crystal, space group, method, remark, result
amorphous scandium zirconium oxide (Zr/(Sc+Zr) = 0.44), -, ML-r2SCAN+rVV10, a learned potential made the glass, formation energy per atom -3.7 eV atom⁻¹
SiB4Se4, I-4, ML-HSEsol, -, high-frequency dielectric constant 8